Surrogate-model predictions

| compound | method | remark | work of separation [J/m²] |
|---|---|---|---|
| cubic TiIr3(100)/tetragonal Ta2B(001) junction | surrogate r²SCAN+rVV10 | - | 6.18 |
| cubic Ni3Ge(100)/monoclinic InTaO4(010) junction | surrogate r²SCAN+rVV10 | this method failed a lab check: work of separation | 2.18 |
| hexagonal Pd2Si(11-21)/tetragonal KAgO(101) junction | surrogate r²SCAN+rVV10 | this method failed a lab check: work of separation | 1.45 |
| cubic CoSi2(111)/rhombohedral Ga3PO7(11-20) junction | surrogate r²SCAN+rVV10 | this method failed a lab check: work of separation | 2.16 |
| anti-ThCr2Si2-type Gd2BiO2(001)/cubic PtP2(100) junction | surrogate r²SCAN+rVV10 | this method failed a lab check: work of separation | 2.76 |
| trigonal Ta2C(0001)/ilmenite-type CaSnO3(01-12) junction | surrogate r²SCAN+rVV10 | this method failed a lab check: work of separation | 2.8 |
| Pa-3 PtAs2(100) on Fm-3m NaCl(100) | surrogate r²SCAN+rVV10 | - | 0.22 |
| Cu3Au(111) on TiN(001) (rock salt structure) | surrogate r²SCAN+rVV10 | this method has passed no lab check, and failed one on pairs that react | 1.78 |
| Imma Ca3GeO(110) on P63/mmc WSe2(0001) | surrogate r²SCAN+rVV10 | - | 0.7 |
| Mn5Si3-type Y5Si3(10-10)/fcc Pd(111) junction | surrogate r²SCAN+rVV10 | - | 4.29 |
| cubic SrMg(110)/hexagonal BN(0001) junction | surrogate r²SCAN+rVV10 | this method failed a lab check: work of separation | 0.39 |
| Li(110) bonded to MnP-type NiSi(111) | surrogate r²SCAN+rVV10 | this method has passed no lab check, and failed one on pairs that react | 2.21 |
| tetragonal ThOS(001)/tetragonal PrOI(001) junction | surrogate r²SCAN+rVV10 | - | 0.48 |
| Fm-3m Co2FeAl(100) on F-43m DyNiSb(100) | surrogate r²SCAN+rVV10 | this method failed a lab check: work of separation | 3.04 |
| rhombohedral RbDyS2(11-20)/rhombohedral NaHoS2(0001) junction | surrogate r²SCAN+rVV10 | - | 0.6 |
| cubic Yb(100)/cubic TiIr3(100) junction | surrogate r²SCAN+rVV10 | - | 3.29 |